Machine-learning estimates, not calculations

formula & functional & remark & interfacial work of separation [J m-2] \\
\hline
ThNi2(10-11) [P6/mmm] with an YGe3(001) [Cmcm] overlayer & surrogate r²SCAN+rVV10 & - & 2.8 \\
PdSb2(111) [Pa-3] with a LaRu2(111) [Fd-3m] overlayer & surrogate r²SCAN+rVV10 & - & 2.7 \\
K2S(110) [Fm-3m] with a ThNi2(10-10) [P6/mmm] overlayer & surrogate r²SCAN+rVV10 & this method failed a lab check: work of separation & 1.1 \\
La3TaO7(001) [Cmcm] with a NiS(11-20) [R3m] overlayer & surrogate r²SCAN+rVV10 & this method failed a lab check: work of separation & 1 \\
Cu2CdSiTe4(001) [I-42m] with a Ta2C(10-10) [P-3m1] overlayer & surrogate r²SCAN+rVV10 & this method failed a lab check: work of separation & 2.9 \\
As2Te3(001) [C2/m] with a NiAl(110) [Pm-3m] overlayer & surrogate r²SCAN+rVV10 & this method failed a lab check: work of separation & 1.3 \\
I4/mmm In(110) on Pmmn Ag3Sn(001) & surrogate r²SCAN+rVV10 & - & 1.2 \\
Sr(0001) [P63/mmc] with an Y3Ge5(010) [Fdd2] overlayer & surrogate r²SCAN+rVV10 & - & 1.5 \\
Hf3Te2(001) [I4/mmm] with a HfGe2(001) [Cmcm] overlayer & surrogate r²SCAN+rVV10 & - & 0.7 \\
Rb2Te(110) [Fm-3m] with a BiInO3(010) [Pna21] overlayer & surrogate r²SCAN+rVV10 & - & 0.8 \\
CuCl(110) [F-43m] with a Si2N2O(100) [Cmc21] overlayer & surrogate r²SCAN+rVV10 & - & 1.6 \\
Pnma Sr2Sn(100) on P63mc ZnO(10-10) & surrogate r²SCAN+rVV10 & - & 1.6 \\
WSe2(0001) [P63/mmc] with a ZrPtGe(100) [Pnma] overlayer & surrogate r²SCAN+rVV10 & this method failed a lab check: work of separation & 1.3 \\
BaSi2O5(100) [Pnma] with a GeSe(100) [Pnma] overlayer & surrogate r²SCAN+rVV10 & - & 0.4 \\
NbRu(111) [P4/mmm] with a TaNi2(110) [I4/mmm] overlayer & surrogate r²SCAN+rVV10 & - & 4.9 \\
La2Pd2O5(110) [P42/m] with a LaOF(001) [P4/nmm] overlayer & surrogate r²SCAN+rVV10 & - & 1.5 \\